Cs2BaCdP2 (Pmc21)
functional: ML-r2SCAN+rVV10 shifted to the HSE06 gap
refractive index nc at 589 nm: 3.32

NaNbSe2 (R-3m)
functional: ML-r2SCAN+rVV10
magnetic moment per atom: 0.000 μB/atom

IrAg4ScK2Cl12 (No. 14)
functional: ML-r2SCAN+rVV10
splitting of the top two valence bands: 0.003 eV

Zn2Cd15SiTe19 (Pnn2), interstitial Te, in the growth that favours it most
functional: ML-r2SCAN+rVV10 with HSE06 band edges
remark: further charges may be stable
E_f(q = +2, EF = E_VBM): 1.13 eV

In31CuP31At (No. 8)
functional: ML-DFT-HSE06
estimated SOC-corrected minimum direct gap: 0.93 eV

HgBeMg2Te2Se2 (No. 33)
functional: ML-r2SCAN+rVV10 shifted to the HSE06 gap
photon energy hν at the 1 per micron onset of direct absorption: 2.36 eV

GeN2 (No. 205), Al substitutional on Ge (Al_Ge)
functional: ML-r2SCAN, against HSE06's band edges
ionisation energy of the defect's deepest level with respect to the closer band edge: 0.404 eV

Bi2La4SeS (No. 74)
functional: ML-r2SCAN+rVV10
CIE L*: 63.3